Estimated by a model fitted to DFT

According to ML-estimated HSE06, a nearest-neighbor pair of interstitial Cl and Zn in place of one Si atom in Si2N2O in Cmc21 has a complex binding energy, Zn_Si(-1) + Cl_i(+1) → Zn_Si–Cl_i(0) of 1.81 eV.
According to ML-HSE06, S on the O site paired with a Na atom at an interstitial site in quartz-type GeO2 (remark: shallow levels aren't counted) has a position of the 0/-1 level above the VBM of 4.29 eV.
According to ML-estimated HSE06, a P atom occupying an O site beside substitutional Li on the In sublattice in crystalline InGaZnO4, with Ga and Zn ordered in rows (remark: shallow levels aren't counted) has a position of the +1/-1 level above the VBM of 2.41 eV.
According to ML-estimated HSE06, an extra, interstitial copper atom paired with an extra, interstitial lithium atom in monoclinic HfO2 (remark: shallow levels aren't counted) has a +4/+3 thermodynamic level (from VBM) of 0.46 eV.
According to estimated HSE06, an extra Ni atom between lattice sites immediately neighbouring the H interstitial in 4H-SiC has a binding energy (positive if they attract) (H_i(+1) + Ni_i(0) → H_i–Ni_i(+1)) of 0.87 eV.
According to surrogate HSE06, Be at a site normally held by Si with Zn at a site normally held by Si as its nearest neighbour in silicon has a pair binding energy at total charge -2 of 0.72 eV.
According to ML-estimated HSE06, C on Y's site next to interstitial Y in bixbyite Y2O3 (remark: shallow levels aren't counted) has a +2/0 level below the conduction band minimum of 1.92 eV.
According to ML-estimated HSE06, C replacing a N atom next to Sn substituting for B in BN in F-43m has an energy gain upon C_N(-1) + Sn_B(+1) → C_N–Sn_B(0) of 1.25 eV.
At the estimated HSE06 level, an interstitial Cr atom with the Te_O substitutional defect as its nearest neighbour in tetragonal SrTiO3 in I4/mcm (remark: shallow levels aren't counted) shows a E_C − ε(+1/0) of 0.29 eV.
According to ML-HSE06, Sr substituting for Al beside a Ga_Al substitution in α-Al2O3 has a binding energy in the neutral charge state of 0.15 eV.
At the ML-estimated HSE06 level, an interstitial F atom next to the Si vacancy in α-quartz SiO2 (remark: shallow levels aren't counted) shows a 0/-1 level, VBM-referenced of 2.59 eV.
According to ML-estimated HSE06, the C_Ga-N_Ga complex in wurtzite GaN has a binding energy in the neutral charge state of 2.46 eV.